Task: estimate the ML-HSE06 result for In2WO6 [P42/mnm].
Answer: electronic permittivity 4.64

Task: estimate the ML-r2SCAN result for the ZrNi/AlN(0001) contact.
Answer: interface energy 1.82 J/m²

Q: What does ML-HSE06 give for the (0001) surface plane of ordered Ga1.5Al0.5O3 [R-3] (from the bulk band edges)?
A: The ionization potential is 7.59 eV.

Q: What does ML-r²SCAN+rVV10 give for TaNBr [P4/nmm]?
A: The predicted band gap is 0.00 eV.

Q: What does ML-r²SCAN+rVV10 give for Sn3MnTe4 [Pmn21]?
A: The mean electron effective mass is 0.44 electron masses.

Q: What does ML-r²SCAN+rVV10 give for the (001) surface plane of CsYCd2S4 [C2/m]?
A: The ionization potential is 3.23 eV.

Q: What does ML-r²SCAN+rVV10 give for Ta5Pd6Pt9 [P31]?
A: The shear modulus is 95 GPa.

Q: What does ML-r²SCAN+rVV10 give for a PtTe2(0001)/B(01-12) junction (remark: this method failed a lab check)?
A: The work of separation is 1.46 J/m².